Surrogate-model predictions

m-HfO$_{2}$, Ba at the Hf position paired with Sr at the Hf position | surrogate HSE06 hybrid DFT | complex binding energy for neutral defects (positive if bound): 1.71 eV
diamond cubic Si, substitutional Bi impurity paired with a substitutional Cr impurity | ML-predicted HSE06 hybrid DFT | complex binding energy for (Bi$_\text{Si}$-Cr$_\text{Si}$)$^{•}$ formed from Bi$_\text{Si}^{•}$ + Cr$_\text{Si}^{×}$ (positive if bound): 0.5 eV
theta-Al$_{2}$O$_{3}$ [C2/m], Si at the Al position paired with Zn at the Al position | ML-HSE06 hybrid DFT | complex binding energy for (Si$_\text{Al}$-Zn$_\text{Al}$)′′ formed from Si$_\text{Al}$′ + Zn$_\text{Al}$′ (positive if bound): -0.09 eV
monoclinic ZrO$_{2}$ [P2$_{1}$/c], W at the Zr position paired with Zn at the Zr position | surrogate HSE06 hybrid DFT | complex binding energy for (W$_\text{Zr}$-Zn$_\text{Zr}$)′′′ formed from W$_\text{Zr}$′ + Zn$_\text{Zr}$′′ (positive if bound): -0.18 eV